Output of a DFT surrogate for real and hypothetical materials (not calculations):

C7H11RuN2O4P [P21]
functional: ML-r²SCAN+rVV10 shifted to the HSE06 gap
photon energy hν at the 1 per micron onset of direct absorption: 4.11 eV

Li4MoWF12 (lithium molybdenum tungsten fluoride) [P42/mnm]
functional: ML-r²SCAN+U shifted to the HSE06 gap
birefringence at 589 nm: 0.0191

Ni2V3N8 (nickel vanadium nitride) [R-3m]
functional: ML-r²SCAN+U
vl: 7.95 km s⁻¹

Mn3FeAsSe [Cmcm]
functional: ML-DFT-r2SCAN
formation energy E_f calculated with spin–orbit coupling (SOC): -0.37 eV atom⁻¹

Y5Ga2N4 (yttrium gallium nitride) [Cmce]
functional: ML-DFT-r2SCAN
highest lattice vibrational frequency: 561 cm⁻¹

C8H12CdCl8S4 [P21/c]
functional: ML-r²SCAN+rVV10 shifted to the HSE06 gap
n at 589 nm: 1.90

TcMoBr6 (technetium molybdenum bromide) [P21/c]
functional: ML-r²SCAN+rVV10
average volume per atom: 28.4 Å³/atom

Ba-Pd-Sr compound Ba2PdSr [Fm-3m]
functional: ML-DFT-r2SCAN
imaginary part of the dielectric function at 633 nm: 8.6